Surrogate-model predictions for known or invented materials (not calculations)

Within ML-r²SCAN with HSE06 band edges, Zn on P's site in Zn2Sn2Sb3P in C2 (remark: further charges may be stable) is found to have a trap level Et − Ev (1+/0) of 0.14 eV. The silicon vacancy in Sr2SiO4 in Fddd, no. 70 was studied in ML-hybrid DFT (HSE06) (remark: further charges may be stable), where its trap level Et − Ev (1+/0) equals 2.01 eV. Within ML-r²SCAN+rVV10 with HSE06 band edges, an iron atom occupying a titanium lattice site in Ti3ZrS8 in R-3m, no. 166 (remark: further charges may be stable) is found to have a trap level Et − Ev (1+/0) of 0.27 eV. Antisite magnesium on the tellurium sublattice in Cs2MgZn2Te4 in Ibam, no. 72 was studied in ML-r²SCAN with HSE06 band edges (remark: further charges may be stable), where its trap level Et − Ev (1+/0) equals 1.44 eV. Within ML-hybrid DFT (HSE06), the yttrium self-interstitial in YCuTeS in P21/c, no. 14 (remark: further charges may be stable) is found to have a trap level Et − Ev (1+/0) of 1.09 eV. A silicon atom occupying a gallium lattice site in AgMg2GaTe4 in I-42m, no. 121 was studied in ML-r²SCAN+rVV10 with HSE06 band edges (remark: further charges may be stable), where its trap level Et − Ev (1+/0) equals 1.64 eV. An yttrium atom occupying a strontium lattice site in SrNiF6 in R-3m, no. 166 was studied in ML-r²SCAN with HSE06 band edges (remark: further charges may be stable), where its trap level Et − Ev (1+/0) equals 2.23 eV. A chlorine atom occupying an oxygen lattice site in LuVO4 in P2/c, no. 13 was studied in ML-r²SCAN with HSE06 band edges (remark: further charges may be stable), where its trap level Et − Ev (1+/0) equals 2.55 eV. Within ML-hybrid DFT (HSE06), a chlorine atom occupying an oxygen lattice site in HgCdO2 in R-3m, no. 166 (remark: further charges may be stable) is found to have a trap level Et − Ev (1+/0) of 1.78 eV. Within ML-hybrid DFT (HSE06), a silicon atom occupying a gallium lattice site in GaAl3Sb4 in P-43m, no. 215 (remark: further charges may be stable) is found to have a trap level Et − Ev (1+/0) of 1.13 eV. The oxygen self-interstitial in Cd3(AsO4)2 in P21/c, no. 14 was studied in ML-DD-RSH-CAM (remark: further charges may be stable), where its trap level Et − Ev (1+/0) equals 2.48 eV. Within ML-r²SCAN with HSE06 band edges, a tungsten atom occupying a niobium lattice site in LiNbO3 in R3c, no. 161 (remark: further charges may be stable) is found to have a trap level Et − Ev (1+/0) of 4.26 eV. Within ML-DD-RSH-CAM, a silicon atom occupying a gallium lattice site in Ca6GaN5 in P63/mcm, no. 193 (remark: further charges may be stable) is found to have a trap level Et − Ev (1+/0) of 2.11 eV. Within ML-hybrid DFT (HSE06), the cesium vacancy in CsBiS2 in P21/c, no. 14 (remark: further charges may be stable) is found to have a trap level Et − Ev (1+/0) of 0.44 eV. Within ML-DD-RSH-CAM, antisite magnesium on the sulfur sublattice in Tb2MgS4 in I-42d, no. 122 (remark: further charges may be stable; 4f levels left out) is found to have a trap level Et − Ev (1+/0) of 2.99 eV. A fluorine atom occupying an oxygen lattice site in Na14Cd2O9 in P-3, no. 147 was studied in ML-r²SCAN with HSE06 band edges (remark: further charges may be stable), where its trap level Et − Ev (1+/0) equals 2.79 eV. Si on Mo's site in Y3MoN5 in Pbcn was studied in ML-DD-RSH-CAM (remark: further charges may be stable), where its trap level Et − Ev (1+/0) equals 0.60 eV. Sb vacancy in HfZrIr2Sb2 in P-4m2 was studied in ML-hybrid DFT (HSE06) (remark: further charges may be stable), where its trap level Et − Ev (1+/0) equals 0.48 eV. Within ML-hybrid DFT (HSE06), the carbon vacancy in Sb15H12C5O8 in Cc, no. 9 (remark: further charges may be stable) is found to have a trap level Et − Ev (1+/0) of 0.50 eV. Within ML-hybrid DFT (HSE06), antisite selenium on the potassium sublattice in K3Ca4Cu9Se8S2 in P1, no. 1 (remark: further charges may be stable) is found to have a trap level Et − Ev (1+/0) of 0.38 eV. A strontium atom occupying a potassium lattice site in KBi2CuS4 in Cmc21, no. 36 was studied in ML-hybrid DFT (HSE06) (remark: further charges may be stable), where its trap level Et − Ev (1+/0) equals 1.46 eV. Within ML-r²SCAN with HSE06 band edges, antisite gallium on the strontium sublattice in Sr5Ga6S14 in P21/c, no. 14 (remark: further charges may be stable) is found to have a trap level Et − Ev (1+/0) of 1.48 eV. Within ML-DD-RSH-CAM, the oxygen vacancy in NdAlGe2O7 in P21/c, no. 14 (remark: further charges may be stable; 4f levels left out) is found to have a trap level Et − Ev (1+/0) of 3.74 eV. Within ML-DD-RSH-CAM, a zirconium atom occupying a gallium lattice site in CaGa2Si2O8 in P-1, no. 2 (remark: further charges may be stable) is found to have a trap level Et − Ev (1+/0) of 7.23 eV. A tin atom occupying a bismuth lattice site in Bi2Te2S in R-3m, no. 166 was studied in ML-r²SCAN+rVV10 with HSE06 band edges (remark: further charges may be stable), where its trap level Et − Ev (1+/0) equals 0.31 eV. Within ML-hybrid DFT (HSE06), Sr on Ag's site in AgCd2GaS4 in I-42m (remark: further charges may be stable) is found to have a trap level Et − Ev (1+/0) of 2.10 eV. Within ML-DD-RSH-CAM, a bromine atom occupying a selenium lattice site in Np(SeO3)2 in P21/c, no. 14 (remark: further charges may be stable) is found to have a trap level Et − Ev (1+/0) of 2.80 eV. A cerium atom occupying a magnesium lattice site in CaMg(CO3)2 in R-3, no. 148 was studied in ML-hybrid DFT (HSE06) (remark: further charges may be stable), where its trap level Et − Ev (1+/0) equals 5.63 eV. Within ML-r²SCAN with HSE06 band edges, Cd vacancy in Cd2PdO4 in Pbam (remark: further charges may be stable) is found to have a trap level Et − Ev (1+/0) of 0.48 eV. Within ML-r²SCAN+rVV10 with HSE06 band edges, a gadolinium atom occupying an aluminum lattice site in MgInAlS4 in Imma, no. 74 (remark: further charges may be stable; 4f levels left out) is found to have a trap level Et − Ev (1+/0) of 0.07 eV. Within ML-r²SCAN with HSE06 band edges, an yttrium atom occupying a strontium lattice site in SrMoO4 in I41/a, no. 88 (remark: further charges may be stable) is found to have a trap level Et − Ev (1+/0) of 4.25 eV. A molybdenum atom occupying a vanadium lattice site in KV2IBr2O13 in P-1, no. 2 was studied in ML-DD-RSH-CAM (remark: further charges may be stable), where its trap level Et − Ev (1+/0) equals 2.86 eV.